Estimates from a network trained on simulations for real and hypothetical materials (not calculations)

* ordered Hg₀.₅Cd₀.₅S (No. 166), In incorporated on the Cd sublattice (In_Cd), growth conditions giving the lowest defect formation energy: ML-r²SCAN+rVV10 with HSE06 band edges (remark: further charges may be stable) formation energy with Fermi level in mid gap -0.21 eV